Estimates for ideal, clean interfaces

{"compound": "Ca(001) on TaSi2(10−11) (C40 structure)", "method": "ML-predicted r2SCAN+rVV10", "remark": "this method has passed no lab check, and failed one on pairs that react", "work of separation (WoS) [J/m^2]": 2.05}
{"compound": "tetragonal Hf2Ge(112) grown on cubic ThTe(110)", "method": "ML-predicted r2SCAN+rVV10", "work of interfacial separation [J/m^2]": 2.48}